| formula | space group | system | theory | remark | result |
|---|---|---|---|---|---|
| Zn0.6875Cd0.3125Se/Zn0.75Mg0.25Se0.6875Te0.3125 on Zn0.75Cd0.25Se(001) | - | - | ML-HSE06 + spin-orbit coupling | this method failed a lab check | electron barrier from the first layer into the second 0.46 eV |
| In4Te17Pt7 | P-3 | - | ML-r2SCAN+rVV10 | - | energy of formation -0.39 eV per atom |
| F-43m CdS(100) on P42/nmc HgI2(001) | - | - | ML-r2SCAN+rVV10 with HSE06 band edges | - | valence offset (film less substrate) 0.55 eV |
| YLuO3 | P63cm, No. 185 | - | ML-HSE06 with spin-orbit coupling where it matters, over all directions | - | mean electron mass 0.59 electron masses |
| RhSi(110) [P213] deposited on CuInS2(110) [I-42d] | - | - | ML-r2SCAN+rVV10 | this method failed a lab check | work of separation 1.18 J/m² |
| ZrW2 on top of CdSe(000-1) | - | - | ML-r2SCAN with HSE06 band edges | this method failed a lab check | electron barrier 0.07 eV |
| Nb5VO15 | P-1, No. 2 | - | ML-r²SCAN | - | electronic permittivity 5.32 |
| Ga2TiO2 | Pmma, No. 51 | - | ML-r²SCAN | - | resistivity at 300 K 28.5 μΩ cm |
| Ti5CrRu4 | P4/mmm, No. 123 | - | ML-r²SCAN | - | plasma frequency 3.94 eV |
| Hg4ZnTe5 | I-4 | (120) surface | an ML model of the study of adsorption in HSE06+D4 (starting from r2SCAN's structures) | - | adsorption energy of H by HSE06+D4 0.98 eV |
| UTiB4 | P6/mmm | (30-31) surface | ML-r²SCAN | - | work function 3.42 eV |
| ScTa3 | R-3, No. 148 | - | ML-r2SCAN, from the Fermi surface | - | mean plasma frequency 3.82 eV |
| Hf6Fe5Ir | Cmmm, No. 65 | (1131) face | ML-r²SCAN | - | work function 4.11 eV |
| monolayer ZrSe2/IrTe2 | - | - | ML-r2SCAN+rVV10 with HSE06 band edges | this method failed a lab check | electron barrier 0.26 eV |
| YCuSi2Ru2CO14 | P-1, No. 2 | point defect Vac(O) | ML-r2SCAN with HSE06 band edges | further charges may be stable | transition level above valence band (0/-1) 1.53 eV |
| ScSi on top of AlGaSb2(001) | - | - | ML-r²SCAN | - | interface energy 0.38 J/m² |
| Ir3Ru | Pm-3n, No. 223 | (310) face | ML-GGA-PBEsol | - | surface energy 3.12 J/m² |
| YZrRe3Os | P63mc, No. 186 | (0001) face | ML-r²SCAN | - | work function 2.71 eV |
| Ni(001) in contact with TiC(110) (rock salt structure) | - | - | ML-r2SCAN+rVV10 | this method failed a lab check | work of separation 4.91 J/m² |
| LaSn3(110) [Pm-3m] contact on InP(110) [F-43m] | - | - | ML-r2SCAN+rVV10 with HSE06 band edges | this method failed a lab check | electron barrier 0.41 eV |
| Mn2Ge2O7 | C2/m, No. 12 | - | ML-r2SCAN+U | - | estimated band gap 1.17 eV |
| Y3Au5 | Cmcm, No. 63 | (110) face | ML-RPBE | - | adsorption energy of CO by RPBE -0.53 eV |
| a-Zr14Si11Hf6.3Ti2O66.7 | - | - | ML-r2SCAN+rVV10 | a learned potential made the glass | formation energy -3.40 eV/atom |
| Ca3Hf2O7 | Cmcm, No. 63 | single Hf ↔ Ca site swap, charge: 0 | ML-r²SCAN | - | energy to exchange two nearby atoms 1.27 eV |
| Cmcm ScGe(010) on R-3c RhF3(01-12) | - | - | ML-r2SCAN+rVV10 with HSE06 band edges | this method failed a lab check | electron barrier 1.53 eV |
| double-layer VSiTe3 | - | - | ML-r2SCAN+rVV10 | this method failed a lab check | work of separation 0.290 J/m² |
| amorphous Si69Al18Ti13 oxide | - | - | ML-r²SCAN | a learned potential made the glass | formation energy -2.96 eV/atom |
| ZrAgAu | P21/m, No. 11 | - | ML-r²SCAN | - | resistivity at 300 K 30.5 μΩ cm |
| Nb3Pd in contact with HfO2 | - | - | ML-r²SCAN | a learned potential made the glass | unrelaxed work of separation 2.65 J/m² |
| BeSc2Se4 | Fd-3m, No. 227 | - | ML-r2SCAN+D4 | - | energy of formation -1.61 eV per atom |
| Sc2O2Se | P-3m1, No. 164 | - | ML-r2SCAN and HSE06 | - | electronic permittivity 5.93 |
| Nb6C | P-31m, No. 162 | - | ML-GGA-PBEsol | - | shear modulus 57 GPa |